Surrogate-model predictions

4H-SiC, Co interstitial in charge state 0 / estimated r2SCAN / migration barrier: 1.53 eV
TiO2, vacancy-assisted Y on Ti sites (with V_Ti) in the -5 charge state, anatase / surrogate r2SCAN / rate-limiting migration barrier: 2.23 eV
Al2O3, interstitially diffusing Hf with charge 0, θ-phase / estimated r2SCAN / migration barrier: 1.35 eV
β-Si3N4, As_N-V_N pair in the +3 charge state / ML-predicted r2SCAN / migration barrier: 3.71 eV